Machine-learning estimates, not calculations

We ran ML-r2SCAN on the +3 state of the interstitial Sb atom in CdTe [F-43m] (zinc-blende) and found that its migration energy is 1.13 eV.
We ran ML-estimated HSE06 on C substituting As and migrating via a As vacancy, q = +2 in zinc-blende GaAs and found that its migration enthalpy is 2.3 eV.
When diffusing Ti interstitials in the +3 charge state in Y2O3 [Ia-3] (bixbyite) is calculated with ML-HSE06, the migration barrier is 1.83 eV.
We ran ML-estimated HSE06 on Mo substituting for Hf next to Si on the Hf site in monoclinic HfO2 and found that its fixed-charge binding energy (q = +1) is 0.36 eV.
When a nearest-neighbor pair of interstitial Cr and interstitial Be in zinc-blende BAs is calculated with ML-HSE06 (remark: shallow levels aren't counted), the ε(+1/0) above the valence band maximum is 1.15 eV.
When the nearest-neighbour pair of Na occupying one Ga site and Li occupying one Ga site in β-Ga2O3 is calculated with estimated HSE06 (remark: shallow levels aren't counted), the (-3/-4) level measured from the valence band maximum is 2.99 eV.
When the H_i-Na_i pair in Si-I is calculated with ML-HSE06, the binding energy (positive if they attract) (between neutral defects) is 1.5 eV.
When a complex of beryllium in place of one boron atom and a copper atom at an interstitial site in c-BN is calculated with ML-predicted HSE06, the association energy for Be_B(-1) + Cu_i(+1) → Be_B–Cu_i(0) is 1.37 eV.
We ran ML-HSE06 on one H atom in an interstitial position and the Re-on-Zr substitution on neighbouring sites in HfZrO4 [Pc] (an ordered alloy) and found that its fixed-charge binding energy (q = +4) is -0.18 eV.
We ran ML-HSE06 on a complex of a Li_Zn substitution and a C atom at an interstitial site in wurtzite ZnO and found that its binding energy (positive if they attract) (Li_Zn(-1) + C_i(+1) → Li_Zn–C_i(0)) is 1.22 eV.
When a phosphorus atom occupying a sulfur site paired with a chlorine interstitial in zinc-blende ZnS is calculated with ML-predicted HSE06 (remark: shallow levels aren't counted), the transition level above valence band (+1/0) is 0.41 eV.
When the nearest-neighbour configuration of one O atom in place of a host N atom and substitutional K on the Al site in wurtzite AlN is calculated with surrogate HSE06 (remark: shallow levels aren't counted), the position of the 0/-1 level above the VBM is 1.43 eV.
We ran estimated HSE06 on the Zn-on-Si substitution paired with C at a site normally held by N at nearest-neighbour distance in sinoite (Si2N2O) (remark: shallow levels aren't counted) and found that its transition level below conduction band (0/-1) is 5.21 eV.
We ran ML-r2SCAN meta-GGA on vanadium migration by the vacancy mechanism in C [Fd-3m] (diamond-cubic, on C's site, paired with a vacancy of C, charge -2) and found that its migration barrier is 6.61 eV.
When a single Co interstitial immediately neighbouring the As-on-P substitution in ZB InP is calculated with ML-predicted HSE06 (remark: shallow levels aren't counted), the transition level above valence band (+2/+1) is 0.24 eV.
We ran ML-predicted HSE06 on S substituting for C paired with a Te_Si substitution in 4H-SiC (remark: shallow levels aren't counted) and found that its +4/+2 charge-state transition energy above the VBM is 0.76 eV.